Machine-learning estimates, not calculations

Within estimated DFT-r2SCAN, Ni diffusing interstitially in zinc blende InP (space group F-43m) (net charge 0) is found to have a migration barrier of 0.72 eV.

Br diffusing interstitially in zinc blende AlAs (space group F-43m) (singly negative) was studied in surrogate DFT-r2SCAN, where its migration barrier equals 1.08 eV.

S diffusing interstitially in rutile GeO<sub>2</sub> (space group P4<sub>2</sub>/mnm) (net charge 0) was studied in estimated DFT-HSE06, where its migration barrier equals 0.93 eV.

Within surrogate DFT-r2SCAN, Ru diffusing interstitially in wurtzite AlN (space group P6<sub>3</sub>mc) (net charge +4) is found to have a migration barrier of 2.75 eV.

Diffusion of the Mg<sub>Ti</sub>-V<sub>Ti</sub> complex in rock salt TiC (space group Fm-3m) was studied in estimated DFT-r2SCAN, where its migration barrier equals 4.91 eV.

Si migration by the interstitial mechanism in CaF2 (space group Fm-3m) (fluorite-type, charge +2) was studied in ML-estimated DFT-HSE06, where its migration barrier equals 1.49 eV.

Pt migration by the interstitial mechanism in ZrSiO4 (space group I41/amd) (zircon-type, charge 0) was studied in estimated DFT-r2SCAN, where its migration barrier equals 0.6 eV.

Diffusion of the Ti<sub>Zn</sub>-V<sub>Zn</sub> complex in wurtzite ZnO (space group P6<sub>3</sub>mc) (net charge 0) was studied in ML-DFT-r2SCAN, where its migration barrier equals 1.46 eV.